Estimates from a network trained on simulations for known or invented materials (not calculations)

β-Ga0.75Al1.25O3–β-Al0.5In0.25Ga1.25O3 heterointerface on a (010) β-Al0.5In0.25Ga1.25O3 substrate by an ML model of a dielectric-dependent hybrid with spin–orbit coupling (remark: this method failed a lab check) => hole barrier from the first layer into the second -0.16 eV
UCs2Se3S (Immm) by ML-r²SCAN+rVV10 => electron effective mass 3.0 electron masses
ZrB2(0001)/CaSO4(010) interface by ML-r²SCAN+rVV10 with HSE06 band edges (remark: this method failed a lab check) => electron barrier 2.54 eV
Bi4Se3(0001)/K2Te(111) interface by ML-r²SCAN+rVV10 (remark: this method failed a lab check) => work of separation 0.24 J/m²
Fe2BiY3 (P-3m1) by ML-r²SCAN+rVV10 => predicted band gap 0.00 eV
MgTe(10-10) grown on Ge4As2Te7(0001) by ML-r²SCAN+rVV10 with HSE06 band edges => valence offset (film less substrate) -1.03 eV
amorphous lanthanum tellurium gallium titanium oxide (Te/(La+Te+Ga+Ti) = 0.21, Ga/(La+Te+Ga+Ti) = 0.11, Ti/(La+Te+Ga+Ti) = 0.02) by ML-r²SCAN+rVV10 (remark: a learned potential made the glass) => formation energy -2.96 eV/atom
Rb3OF (C2/m) by ML-r2SCAN => formation energy -1.78 eV per atom
Zr3TeSe2O3 (P2_1), temperature: 300 by ML-r²SCAN+rVV10 => mean lattice thermal conductivity with one isotope of each element at 300 K by the Boltzmann equation in r2SCAN 6.8 W/(m K)
Sc2Ba3O5S (P4/mmm) by ML-r2SCAN => bulk modulus 91 GPa
In0.1875Ga0.8125As0.1875P0.8125–GaP0.875As0.125 heterointerface on a (001) GaAs substrate by ML-HSE06 with spin–orbit coupling (remark: this method failed a lab check) => electron barrier from the first layer into the second -0.16 eV
Bi2Rh7IrSb6 (P-3m1), (10-10) surface by ML-RPBE => adsorption energy of S by RPBE -0.66 eV